- Cr9Ag7 (Cmmm): ML-r²SCAN estimated VBM–CBM gap 0.00 eV
- Zr2MnAl3Ni23 (111) (Amm2, #38): ML-r²SCAN vacuum work function 4.53 eV
- a-SiO2/a-HfO2 interface with Pm–Ta oxide interlayer (cation ratio 75:25): ML-r²SCAN (remark: a learned potential made the glass; this method failed a lab check; the HfO2 is largely crystalline) shift in threshold voltage -0.401 V
- Mg6Br2Cl4O3 (P1, #1): ML-r²SCAN+rVV10 conduction-band effective mass 0.37 mₑ
- film of Bi2Te2Se(0001) on LuNiSb(110): ML-r²SCAN+rVV10 with HSE06 band edges valence band discontinuity ΔEv (positive if higher in Bi2Te2Se) -0.93 eV
- Cs2MgF4 (Cmce, #64): ML-r²SCAN (remark: without LO-TO splitting) highest optical phonon frequency at Γ 464 cm⁻¹
- Ba4Pu3O10 (I4/mmm): ML-r²SCAN+U shear modulus G 50 GPa
- Ho4CdS7 (R-3): ML-r²SCAN (remark: 4f levels left out) estimated VBM–CBM gap 2.34 eV
- Np3Te2Se2 (11-1) (C2/m, #12): ML-r²SCAN surface energy per unit area 0.49 J/m²
- EuLu2Fe9 (11-26) (R-3m, #166): ML-r²SCAN vacuum work function 3.45 eV
- bismite-structured Bi2O3(010)/CuPd(110) interface: ML-r²SCAN+rVV10 (remark: this method failed a lab check) work of interfacial separation per unit area 0.96 J/m²
- ZrBi/InAlAs2(001) Schottky junction: ML-r²SCAN with HSE06 band edges (remark: this method failed a lab check) Schottky barrier to the conduction band 0.35 eV
- SrCaGa4 (Immm, #71): ML-r²SCAN E_f -0.58 eV per atom
- Rb2CaHfTe4 (P2/m, #10): ML-r²SCAN+rVV10 estimated VBM–CBM gap 0.65 eV
- Ac3BiO (Pm-3m, #221): ML-r²SCAN bulk modulus B0 60 GPa
- MgPbBr4 (P-1): ML-r²SCAN static dielectric constant ε0 15.9
- La3Si/Al2O3 gate stack, with 7 interfacial O atoms per nm²: ML-r²SCAN (remark: a learned potential made the glass) ideal work of separation with unrelaxed surfaces 2.80 J/m²
- LiNi4Al3 (P4/mmm, #123): ML-r²SCAN estimated VBM–CBM gap 0.00 eV
- amorphous In58Al25Sn13Zn4 oxide: ML-r²SCAN+rVV10 (remark: a learned potential made the glass) E_form -2.11 eV per atom
- Sb4SiTe7 (10-10) (P-3m1, #164): ML-RPBE RPBE ΔE_ads(*H) 0.27 eV
- HfPbS3 (Pnma, #62): ML-r²SCAN+rVV10 conduction-band effective mass 0.81 mₑ
- ZrOS (P4/nmm, #129): ML-r²SCAN conduction-band effective mass 0.42 mₑ
- non-crystalline 48SiO2–41ZrO2–11GeO2 (mol%): ML-r²SCAN (remark: a learned potential made the glass) dielectric constant κ (static) 9.2
- Na6Zr5Ag4Te15 (P-1, #2): ML-r²SCAN+rVV10 bulk modulus B0 30.2 GPa
- PrRhS (100) (F-43m, #216): ML-r²SCAN surface energy per unit area 0.82 J/m²
- YbIO4 (R-3m, #166): ML-r²SCAN conduction-band effective mass 29 mₑ
- B0.8La0.2O1.5/4H-SiC: ML-r²SCAN with hybrid band edges (remark: a learned potential made the glass; this method failed a lab check) conduction band discontinuity ΔEc (positive if higher in B0.8La0.2O1.5) 2.61 eV
- WCrSi4 (P6422): ML-GW (G₀W₀@r²SCAN) estimated VBM–CBM gap 0.46 eV
- MgSe/In0.125Al0.1875Ga0.6875As heterojunction, pseudomorphic on GaAs(001): ML-HSE06 with spin–orbit coupling (remark: this method failed a lab check) valence band discontinuity ΔEv (positive if higher in MgSe) -1.75 eV
- MnV2O6 (P-31m, #162): ML-r²SCAN+U valence-band hole effective mass 2.39 mₑ
- C15H15FN2O3 (P-1, #2): ML-r²SCAN+rVV10 valence-band hole effective mass 11.4 mₑ
- Zn2V5O16 (P2/c, #13): ML-r²SCAN+U E_f -2.00 eV per atom